Approximate values from a learned model for known or invented materials (not simulated directly).

At the ML-DFT (r2SCAN) level, a LuSi contact on O-terminated diamond(111) shows an interface energy of -6.11 J/m². At the ML-DFT (r2SCAN) level, a ScCu$_2$Ga contact on InGaAs$_2$(110) shows an interface energy of 0.04 J/m².